{"formula": "monolayer BiOCl/In(001) interface", "xc": "ML-r²SCAN+rVV10", "rigid work of separation [J/m^2]": 0.27}
{"formula": "orthorhombic CuTcO4 (copper technetium oxide)", "sg": "No. 33", "xc": "ML-HSE06 hybrid DFT", "ε_inf": 6.92}
{"formula": "LiAg3", "sg": "P63/mmc", "xc": "ML-r2SCAN meta-GGA", "ΔEf [eV atom⁻¹]": -0.10}
{"formula": "orthorhombic AgScSe2O6", "sg": "No. 62", "xc": "ML-HSE06 hybrid DFT", "predicted Eg [eV]": 4.89}
{"formula": "Na(110)/LiCl(001) (rock salt type)", "xc": "ML-r²SCAN+rVV10", "remark": "this method failed a lab check", "work of separation [J/m^2]": 0.19}
{"formula": "Y6Ta7RhC12", "sg": "I4/m", "xc": "ML-r2SCAN meta-GGA", "ΔEf [eV atom⁻¹]": -0.65}
{"formula": "Rb5UNiTeS9", "sg": "I4/m", "case": "(100) surface", "xc": "ML-RPBE", "RPBE adsorption energy of OOH [eV]": 3.82}
{"formula": "FrKBa2B2Se6", "sg": "C2/m", "xc": "ML-r²SCAN+rVV10", "electron effective mass [m_0]": 1.20}